Estimates, from a fitted model

For each compound: ML-estimated energy gap [eV]; ML-estimated melting temperature T_m [K]; ML-estimated ΔH_f [eV/at.]
Co1.8Cd1.2Sn2S2: 0.42, 1100, -0.41
LiCa2FeF8: 4.7, 1100, -3.52
Sn0.05Ge0.95Se: 1.1, 820, -0.28
RbDyAl6S11: 3.4, 1400, -1.54
SnBiO2Br: 2.2, 980, -1.34
InAs0.43Sb0.57: 0.11, 930, -0.20
CeAg9As4Se2O13: 2.1, 960, -1.06
YbNb0.8Ta0.2O4: 4.7, 2200, -3.43
PbNdO2I: 3.2, 1500, -2.29
Ba2HgWO6: 3.1, 1700, -2.43
Na1.4Tl0.6SnAs2Se6: 1.5, 700, -0.46
Bi2Se2.5S0.5: 0.38, 980, -0.30
VCuN2: 0.8, 1600, -0.45
Pb3Br8: 2.9, 560, -0.83
BaMgB2Se5: 2.7, 1000, -0.97
InFeSiO5: 2.6, 1600, -2.28
GaP0.9Bi0.1: 1.6, 1300, -0.45
CeAgTe2: 1.1, 1500, -1.15
NaSbSe3Sn: 1.4, 790, -0.58
CdSe0.23S0.77: 2.2, 1600, -0.77
LaTeO: 1.0, 1900, -2.64
K5Mn2InBr12: 3.5, 750, -1.60
Sr5La6Ge8O30: 4.9, 1900, -2.93
K2B2Ti3O10: 3.5, 1500, -2.95
HfSe0.1O1.9: 4.9, 2600, -3.77
Ba1.94Sr0.06PbSe4: 1.2, 1300, -1.46
GaP0.8N0.2: 1.9, 1600, -0.48
Sn2Sb2Te4Se (R-3m): 0.51, 830, -0.27
BiCuVO5: 1.8, 1300, -1.71
HoMn0.5Te0.5O3: 2.7, 1600, -2.74
Ba3EuIn2Cl3O6: 2.9, 1700, -2.74
ZnNi2CoO4 (Fm-3m): 3.1, 1800, -1.41